# Properties predicted by machine learning for materials that may not exist (not first-principles results)

Formula  Symmetry  Functional  Predicted bandgap [eV]
As1 In1 Se1  Pm  ML-DD-r2SCANH with spin-orbit coupling  1.53
B2 Mg1 Si12 Sr9  P3̄1m  an ML model of an optimally tuned hybrid  0.76
Ba6 Bi3 La2 Li1 O17  P1̄  ML-DFT-HSE06  3.15
Ag1 Ba2 O6 Te1  I4/m  ML-DD-r2SCANH with spin-orbit coupling  1.88
Ga1 N4 Ta6  Cmcm  ML-DFT-HSE06  0.00
N1 Nb1 S2  P6₃/mmc  ML-DFT-HSE06  0.75
Li3 Na1 Pu2 Se6  C2/m  ML-DFT-HSE06  1.15
AgScS2  R-3m  ML-DFT-HSE06  2.33
Cd2 Cs1 K1 P2  Pna2₁  ML-DFT-HSE06  1.05
Ag3 Cu1 F48 Hf8  P1̄  ML-DFT-HSE06  2.17
PbCd(BO3)2  R-3  ML-HSEsol  3.07
Al5 Co1 O18 Se3  P321  ML-G0W0 with spin-orbit coupling  4.04
niobium dioxide fluoride  P6₃/m  ML-GW (G₀W₀@r2SCAN)  5.71
Gd1 Mn1 Rb1 Se3  Cmcm  ML-DFT-HSE06  2.94
Al6 Ba1 Li3 Na1 O12  R3̄  ML-DFT-HSE06  6.04
Cd5 Eu5 Hg6 Pd10 S6  Pmmm  ML-DFT-HSE06  0.00